Estimates for ideal, clean interfaces

Th(100) (Fm-3m)/KBr(110) (Fm-3m) stack by estimated r2SCAN+rVV10 (remark: this method failed a lab check: work of separation) → separation work 0.39 J m-2
SnO2(100) (P4_2/mnm)/PbS(100) (Fm-3m) stack by estimated r2SCAN+rVV10 → separation work 0.43 J m-2
P42/mnm CrO2(100) on Fd-3m MgRh2O4(110) by estimated r2SCAN+rVV10 (remark: this method failed a lab check: work of separation) → separation work 2.84 J m-2
FeAl3Si2(100) (Pbcn)/Na(110) (Im-3m) stack by estimated r2SCAN+rVV10 → separation work 1.05 J m-2
I4/mmm Pt2Si(112) on C2/c BiVO4(110) by estimated r2SCAN+rVV10 (remark: this method failed a lab check: work of separation) → separation work 0.9 J m-2
Ce(001)/corundum-type Ga2O3(11−20) interface by estimated r2SCAN+rVV10 (remark: this method failed a lab check: a work of adhesion's change between two substrates) → ideal work of separation (W_sep) 3.04 J m-2
Cu3Al(001) (Pmmn)/Ba5Ta4O15(0001) (P-3m1) stack by estimated r2SCAN+rVV10 (remark: this method failed a lab check: work of separation) → separation work 0.51 J m-2
Ni3Sn4(001) (C2/m)/Cu(100) (Fm-3m) stack by estimated r2SCAN+rVV10 → separation work 2.44 J m-2
W(110)/rutile-type GeO2(101) interface by estimated r2SCAN+rVV10 (remark: this method failed a lab check: a work of adhesion's change between two substrates) → ideal work of separation (W_sep) 3.18 J m-2
LaZn5(0001) (P6/mmm)/Hf(0001) (P6_3/mmc) stack by estimated r2SCAN+rVV10 → separation work 3.89 J m-2
P-6m2 ZrTe(11-20) on F-43m BAs(111)A by estimated r2SCAN+rVV10 (remark: this method failed a lab check: work of separation) → separation work 1.64 J m-2
Zn(0001)/Ta2O5(110) interface by estimated r2SCAN+rVV10 (remark: this method failed a lab check: a work of adhesion's change between two substrates) → ideal work of separation (W_sep) 0.69 J m-2
Pd(111) (Fm-3m)/Na(111) (Im-3m) stack by estimated r2SCAN+rVV10 → separation work 1.96 J m-2
RuAl(100) (Pm-3m)/InGaAs2(100) (P-4m2) [zincblende (110)] stack by estimated r2SCAN+rVV10 (remark: this method failed a lab check: work of separation) → separation work 3.82 J m-2
CdS(10-10) (P6_3mc)/HoN(100) (Fm-3m) stack by estimated r2SCAN+rVV10 → separation work 0.77 J m-2
Ta2B(101) (I4/mcm)/RuAl2(111) (Fddd) stack by estimated r2SCAN+rVV10 (remark: this method failed a lab check: work of separation) → separation work 4.76 J m-2